Estimated by a model fitted to DFT

formula	space group	system	method	remark	result
cubic diamond (C)	-	defect pair of a substitutional silver dopant and a substitutional fluorine dopant	ML-predicted HSE06 hybrid DFT	shallow levels aren't counted	charge-state transition level (+1/0) referenced to the VBM 1.49 eV
alpha-quartz SiO2	P3221	As on Si's site next to interstitial Fe	ML-predicted HSE06 hybrid DFT	shallow levels aren't counted	charge-state transition level (+1/0) referenced to the VBM 3.74 eV
3C-SiC	F-43m	defect pair of an aluminum atom occupying a silicon lattice site and an aluminum atom occupying a silicon lattice site	ML-estimated HSE06 hybrid DFT	shallow levels aren't counted	acceptor ionization energy (0/-1) 0.28 eV
wurtzite BeO	-	defect pair of a titanium atom occupying a beryllium lattice site and a potassium interstitial	ML-estimated HSE06 hybrid DFT	shallow levels aren't counted	charge-state transition level (-2/-3) referenced to the VBM 9.32 eV
GaP	-	defect pair of a lanthanum atom occupying a gallium lattice site and an oxygen atom occupying a phosphorus lattice site	ML-HSE06 hybrid DFT	shallow levels aren't counted	acceptor ionization energy (0/-1) 1.37 eV
alpha-Al2O3	R-3c	Be on Al's site next to interstitial F	surrogate HSE06 hybrid DFT	shallow levels aren't counted	charge-state transition level (+2/+1) referenced to the VBM 0.35 eV
2H-WS$_{2}$	-	defect pair of a lithium atom occupying a tungsten lattice site and a nitrogen atom occupying a sulfur lattice site	surrogate HSE06 hybrid DFT	shallow levels aren't counted	charge-state transition level (-1/-2) referenced to the VBM 0.77 eV
GaSb	-	defect pair of a sulfur atom occupying an antimony lattice site and a tin atom occupying a gallium lattice site	ML-HSE06 hybrid DFT	shallow levels aren't counted	charge-state transition level (+2/0) referenced to the VBM 0.29 eV
InP	-	defect pair of an oxygen atom occupying a phosphorus lattice site and a tantalum atom occupying an indium lattice site	surrogate HSE06 hybrid DFT	shallow levels aren't counted	charge-state transition level (+3/+2) referenced to the VBM 0.29 eV
monoclinic HfO2	P21/c	Cd on Hf's site next to S on O's site	ML-predicted HSE06 hybrid DFT	shallow levels aren't counted	charge-state transition level (+6/+4) referenced to the VBM 0.4 eV
GaN	-	defect pair of a carbon atom occupying a nitrogen lattice site and a nitrogen self-interstitial	ML-estimated HSE06 hybrid DFT	shallow levels aren't counted	acceptor ionization energy (0/-1) 2.98 eV
zinc-blende SiGe	-	defect pair of a gold atom occupying a silicon lattice site and a palladium atom occupying a silicon lattice site, modeled as an ordered alloy	ML-HSE06 hybrid DFT	shallow levels aren't counted	charge-state transition level (+1/0) referenced to the VBM 0.11 eV
rhombohedral LaAlO3	R-3c	F on O's site next to interstitial Cr	ML-HSE06 hybrid DFT	shallow levels aren't counted	charge-state transition level (+1/0) referenced to the VBM 4.87 eV
monoclinic ZrO2	P21/c	Be on Zr's site next to interstitial Mn	ML-estimated HSE06 hybrid DFT	shallow levels aren't counted	acceptor ionization energy (0/-1) 3.28 eV
ZrHfO$_{4}$	Pc	defect pair of a calcium atom occupying a hafnium lattice site and a zinc atom occupying a hafnium lattice site, modeled as an ordered alloy	ML-estimated HSE06 hybrid DFT	shallow levels aren't counted	charge-state transition level (+1/0) referenced to the VBM 0.52 eV
tetragonal TiSrO$_{3}$	I4/mcm	defect pair of a hafnium atom occupying a strontium lattice site and a hydrogen interstitial	surrogate HSE06 hybrid DFT	shallow levels aren't counted	charge-state transition level (+3/+1) referenced to the VBM 3.26 eV
wurtzite AlN	P63mc	Hf on Al's site next to W on Al's site	ML-predicted HSE06 hybrid DFT	shallow levels aren't counted	charge-state transition level (+2/+1) referenced to the VBM 3.24 eV
cubic Sc$_{2}$O$_{3}$	Ia-3	defect pair of a bromine atom occupying an oxygen lattice site and a zirconium atom occupying a scandium lattice site	estimated HSE06 hybrid DFT	shallow levels aren't counted	charge-state transition level (-1/-2) referenced to the VBM 5.36 eV
HfSiO4	I41/amd	Al on Si's site next to Ge on Si's site	ML-HSE06 hybrid DFT	shallow levels aren't counted	charge-state transition level (+1/0) referenced to the VBM 0.33 eV
ZnGaInO$_{4}$	P2/m	defect pair of an iron atom occupying an indium lattice site and a rhenium atom occupying a zinc lattice site, modeled as an ordered alloy	ML-predicted HSE06 hybrid DFT	shallow levels aren't counted	charge-state transition level (+2/+1) referenced to the VBM 2.06 eV
2H-WSe$_{2}$	P6$_{3}$/mmc	defect pair of a tungsten vacancy and an iron interstitial	estimated HSE06 hybrid DFT	shallow levels aren't counted	charge-state transition level (-1/-2) referenced to the VBM 1.42 eV
β-Ga2O3	C2/m	La on Ga's site next to Mo on Ga's site	ML-HSE06 hybrid DFT	shallow levels aren't counted	charge-state transition level (+3/+2) referenced to the VBM 1.38 eV
2H-MoS2	P63/mmc	Al on Mo's site next to Na on Mo's site	surrogate HSE06 hybrid DFT	shallow levels aren't counted	charge-state transition level (-1/-2) referenced to the VBM 0.33 eV
h-BN	P6$_{3}$/mmc	defect pair of a fluorine atom occupying a nitrogen lattice site and a hydrogen interstitial	ML-predicted HSE06 hybrid DFT	shallow levels aren't counted	acceptor ionization energy (0/-1) 4.95 eV